Machine-learning estimates, not calculations

surrogate r2SCAN+rVV10 predicts that cubic FeNi3 (100)/cubic ZnAl2O4 (100) (remark: this method failed a lab check: work of separation) has a work of separation (WoS) of 2.4 J m-2.